These calculated values have been blurred a little, so none is exact

approximate DFT-HSE06 predicts that a defect pair of a C-on-Al substitution and a Ca-on-Al substitution in α-Al₂O₃ (remark: the host may rearrange around C_Al(-2)) has an E_bind (positive = bound) for (C_Al-Ca_Al)⁻³ from C_Al⁻² + Ca_Al⁻¹ of 0.11 eV.

approximate DFT-r2SCAN gives migration of the vanadium interstitial in hexagonal La₂O₃ (5+ charge state) (remark: The lowest form's or the saddle's largest moves, in the smaller cell and then in HSE06, add up to over 0.8 Å, so HSE06's value is less sure) a ΔEm for migration in the (0 0 1) plane of 1 eV.

approximate DFT-HSE06 predicts that a defect pair of a Ge-on-Si substitution and a Si vacancy defect in 4H-SiC (remark: Ge_Si–v_Si can rearrange into a lower defect; v_Si can rearrange into a lower defect) has an E_bind (positive = bound) for (Ge_Si-Vac_Si)⁻³ from Ge_Si⁰ + Vac_Si⁻³ of -0.25 eV.

approximate DFT-HSE06 predicts that a defect pair of a Ge-on-Si substitution and a H interstitial defect in low quartz (SiO₂) has an E(+1/−1) - E_VBM of 5.12 eV.

approximate DFT-HSE06 predicts that migration of the K interstitial in zinc blende GaP (1+ charge state) has a migration barrier for 3D percolation of 1.16 eV.

approximate DFT-HSE06 predicts that a defect pair of an Y-on-Al substitution and interstitial N in wurtzite AlN in P6₃mc, #186 has an E_bind (positive = bound) for (Y_Al-Nᵢ)⁺² from Y_Al⁰ + Nᵢ⁺² of 0.27 eV.

approximate DFT-r2SCAN predicts that migration of the Al interstitial in zinc blende ZnTe (1+ charge state) has a migration barrier for 3D percolation of 0.74 eV.

approximate DFT-HSE06 predicts that migration of the Zr interstitial in rhombohedral LiTaO₃ (4+ charge state) (remark: The r2SCAN search in the smaller supercell gave a path whose top lies 0.2 eV above this path's highest saddle in that same cell; In r2SCAN the search met a form with two or more host atoms on other elements' sites, 1.7 eV under the path's top) has a migration barrier for 3D percolation of 4.39 eV.

approximate DFT-HSE06 gives a defect pair of a La-on-Hf substitution and a Lu-on-Hf substitution in monoclinic HfO₂ (remark: the host may rearrange around La_Hf–Lu_Hf(+1); the host may rearrange around La_Hf–Lu_Hf(0)) an E_CBM - E(+1/0) of 5.6 eV.

approximate DFT-HSE06 gives Se on Si's site next to interstitial Cl in diamond cubic Si in Fd-3m an E_bind (positive = bound) for neutral pair from neutral constituents of 1.76 eV.

approximate DFT-HSE06 predicts that a defect pair of a Ca-on-Zr substitution and a F interstitial defect in monoclinic ZrO₂ (remark: Ca_Zr–F_i(-1) can rearrange into a lower defect; the host may rearrange around Ca_Zr–F_i(-1); Ca_Zr–F_i can rearrange into a lower defect; the host may rearrange around Ca_Zr(0); the host may rearrange around F_i(0); F_i can rearrange into a lower defect) has an E_bind (positive = bound) for neutral pair from neutral constituents of 0.55 eV.

approximate DFT-HSE06 gives migration of the S interstitial in orthorhombic Si₂N₂O (neutral charge state) an Em along [0 0 1] of 1.09 eV.

approximate DFT-r2SCAN predicts that Vac_O-mediated C_O diffusion in rutile TiO₂ (neutral charge state) (remark: The test that the top is a first-order saddle didn't settle) has a migration barrier for 3D percolation of 1.72 eV.

approximate DFT-HSE06 predicts that a defect pair of a C-on-O substitution and an O vacancy defect in bixbyite In₂O₃ in Ia3̄, #206 (remark: C_O–v_O(+6) may not be converged; the host may rearrange around C_O(+4)) has an E_bind (positive = bound) for (C_O-Vac_O)⁺⁶ from C_O⁺⁴ + Vac_O⁺² of -1.87 eV.

approximate DFT-HSE06 predicts that a defect pair of a N-on-O substitution and a N-on-O substitution in α-quartz GeO₂ has an E_CBM - E(+1/0) of 2.31 eV.

approximate DFT-HSE06 predicts that a defect pair of a F-on-O substitution and a La-on-Zr substitution in ordered Hf₀.₅Zr₀.₅O₂ in Pc, #7 (an ordered alloy) has an E(+1/0) - E_VBM of 0.21 eV.

approximate DFT-HSE06 predicts that a N-vacancy complex in Ge-I has an E(0/−1) - E_VBM of 0.08 eV.

approximate DFT-HSE06 gives a defect pair of a C-on-As substitution and a Zn-on-Ga substitution in CuAu-I ordered In₀.₅Ga₀.₅As in P4̄m2, #115 (an ordered alloy) an E_bind (positive = bound) for Fermi energy at mid-gap of -0.09 eV.

approximate DFT-HSE06 gives N on As's site next to Zn on Ga's site in zinc-blende GaAs in F-43m an E_bind (positive = bound) for Fermi energy at the conduction band edge of 0.59 eV.

approximate DFT-HSE06 gives migration of the Br interstitial in bixbyite Sc₂O₃ (1+ charge state) a migration barrier for 3D percolation of 1.55 eV.

approximate DFT-HSE06 gives an oxygen divacancy in cubic Y₂O₃ an E(+1/0) - E_VBM of 4.23 eV.

approximate DFT-HSE06 gives a defect pair of a Cl-on-O substitution and a Zn vacancy defect in wurtzite ZnO an E_bind (positive = bound) for Fermi energy at the valence band edge of 0.61 eV.

approximate DFT-HSE06 gives a defect pair of a P-on-Si substitution and a Ti-on-Si substitution in β-Si₃N₄ in P6₃/m, #176 an E(0/−2) - E_VBM of 3.98 eV.

approximate DFT-HSE06 gives a beryllium–oxygen divacancy in bromellite (BeO) an E_bind (positive = bound) for (Vac_Be-Vac_O)⁺² from Vac_Be⁰ + Vac_O⁺² of 1.52 eV.